Rb7La6Ce2AgSe16 (P-1, no. 2), neutral Se-site vacancy, μ_Se at the Se-rich limit / ML-r2SCAN+rVV10 / defect formation enthalpy ΔH_f 4.22 eV
Rb6BaUAg2O7 (P21) / ML-r²SCAN / low-frequency dielectric constant 10.5
SrIn7Te7AsS6 (P-1, no. 2) / ML-r2SCAN+rVV10 / shear modulus μ 12.6 GPa
I4/mmm Sr2TiO4(001) on R-3m Bi2Te2Se(0001) / ML-r2SCAN+rVV10 (remark: this method failed a lab check) / interface separation energy 0.34 J/m2
amorphous Se-Sb-Ge (16 at.% Sb and 10 at.% Ge, balance Se) / ML-r2SCAN+rVV10 (remark: a learned potential made the glass) / formation energy E_f -0.10 eV per atom
Th2Ta2O9 (C2221), Ta and Th on each other's sites, charge: 0 / ML-r²SCAN / swap energy ΔE_swap for two nearby atoms 2.76 eV
hafnium zirconium tungsten oxide HfZrW4O16 (Imma, no. 74) / ML-r²SCAN / effective hole mass 3.9 m_0
largely disordered Cr3Ir/ZrO2 gate stack, with 2 interfacial O atoms per nm² / ML-r²SCAN (remark: a learned potential made the glass; this method failed a lab check) / WF_eff 4.26 eV